Formula  Theory  Remark  Predicted Tauc gap [eV]
amorphous Al$_{0.49}$Ta$_{0.2}$Si$_{0.17}$Hf$_{0.14}$O$_{1.86}$  ML-r2SCAN with HSE06's shift  a learned potential made the glass; this method failed a lab check  5.1
amorphous Ti77Zn15Pb8 oxide  ML-r2SCAN with HSE06's shift  a learned potential made the glass; this method failed a lab check  3.9
amorphous Cu68Ga28Si4 oxide  ML-r2SCAN with HSE06's shift  a learned potential made the glass; this method failed a lab check  3.2
amorphous Sr64Ta36 oxide  ML-r2SCAN with HSE06's shift  a learned potential made the glass; this method failed a lab check  5.1
amorphous Ga$_{0.53}$Se$_{0.37}$In$_{0.1}$  ML-r2SCAN with HSE06's shift  a learned potential made the glass; this method failed a lab check  0.8
amorphous TiZrSiO$_x$ (Ti:Zr:Si = 39:32:29)  ML-r2SCAN with HSE06's shift  a learned potential made the glass; this method failed a lab check  4.4
amorphous Hf40Si40Zr20 oxynitride with 6% N  ML-r2SCAN with HSE06's shift  a learned potential made the glass; this method failed a lab check  4.9
amorphous LaYO$_x$ (La:Y = 76:24)  ML-r2SCAN with HSE06's shift  a learned potential made the glass; this method failed a lab check  4.9
amorphous AlBO$_x$ (Al:B = 84:16)  ML-r2SCAN with HSE06's shift  a learned potential made the glass; this method failed a lab check  5.9
amorphous Te$_{0.75}$Ta$_{0.2}$Zr$_{0.05}$O$_{2.1}$  ML-r2SCAN with HSE06's shift  a learned potential made the glass; this method failed a lab check  3.7
amorphous Ge42Y41Ti17 oxide  ML-r2SCAN with HSE06's shift  a learned potential made the glass; this method failed a lab check  4.6
amorphous Sb53Bi47 oxide  ML-r2SCAN with HSE06's shift  a learned potential made the glass; this method failed a lab check  3.4
amorphous Al$_{0.48}$Nb$_{0.45}$Zr$_{0.07}$O$_{1.98}$  ML-r2SCAN with HSE06's shift  a learned potential made the glass; this method failed a lab check  4.4
amorphous YAlO$_x$ (Y:Al = 87:13)  ML-r2SCAN with HSE06's shift  a learned potential made the glass; this method failed a lab check  5.3
amorphous Se$_{0.53}$Si$_{0.31}$Sb$_{0.16}$  ML-r2SCAN with HSE06's shift  a learned potential made the glass; this method failed a lab check  1.6
amorphous Zr$_{0.54}$Si$_{0.26}$Nb$_{0.2}$O$_{2.1}$  ML-r2SCAN with HSE06's shift  a learned potential made the glass; this method failed a lab check  4.6
amorphous Si47Rb32Ge21 oxide  ML-r2SCAN with HSE06's shift  a learned potential made the glass; this method failed a lab check  5.2
amorphous Se$_{0.71}$S$_{0.19}$Zn$_{0.1}$  ML-r2SCAN with HSE06's shift  a learned potential made the glass; this method failed a lab check  1.5
amorphous Zr$_{0.83}$S$_{0.11}$Mg$_{0.06}$  ML-r2SCAN with HSE06's shift  a learned potential made the glass; this method failed a lab check  2.7
amorphous Ta$_{0.81}$Mg$_{0.13}$Si$_{0.06}$O$_x$  ML-r2SCAN with HSE06's shift  a learned potential made the glass; this method failed a lab check  4.7
amorphous Al64N31P5 oxide  ML-r2SCAN with HSE06's shift  a learned potential made the glass; this method failed a lab check  4.6
amorphous Ga39Te61  ML-r2SCAN with HSE06's shift  a learned potential made the glass; this method failed a lab check  1.0
amorphous La$_{0.62}$Mg$_{0.38}$O$_{1.31}$  ML-r2SCAN with HSE06's shift  a learned potential made the glass; this method failed a lab check  4.9
amorphous Se$_{0.61}$Al$_{0.28}$Sb$_{0.11}$  ML-r2SCAN with HSE06's shift  a learned potential made the glass; this method failed a lab check  2.1
amorphous Ba31S48Se21  ML-r2SCAN with HSE06's shift  a learned potential made the glass; this method failed a lab check  2.4
amorphous Sn18Sb23S34Se25  ML-r2SCAN with HSE06's shift  a learned potential made the glass; this method failed a lab check  1.3
amorphous Se$_{0.39}$As$_{0.33}$Ge$_{0.28}$  ML-r2SCAN with HSE06's shift  a learned potential made the glass; this method failed a lab check  1.1
amorphous Al$_{0.73}$Ga$_{0.18}$Zr$_{0.09}$O$_{1.55}$  ML-r2SCAN with HSE06's shift  a learned potential made the glass; this method failed a lab check  5.2
amorphous Li$_{0.67}$Sr$_{0.18}$Ta$_{0.15}$O$_{0.89}$  ML-r2SCAN with HSE06's shift  a learned potential made the glass; this method failed a lab check  5.0
amorphous Sr86Zr9Si5 oxynitride with 50% N  ML-r2SCAN with HSE06's shift  a learned potential made the glass; this method failed a lab check  2.5
amorphous Ti$_{0.75}$Sr$_{0.25}$O$_{1.75}$  ML-r2SCAN with HSE06's shift  a learned potential made the glass; this method failed a lab check  4.3
amorphous Si$_{0.53}$Zr$_{0.29}$Zn$_{0.18}$O$_{1.82}$  ML-r2SCAN with HSE06's shift  a learned potential made the glass; this method failed a lab check  5.7